{"formula": "La2Ga3Al2 intermetallic", "sg": "Cmcm, No. 63", "case": "(010) surface plane", "xc": "ML-r²SCAN+rVV10", "surface formation energy [J/m²]": 1.11}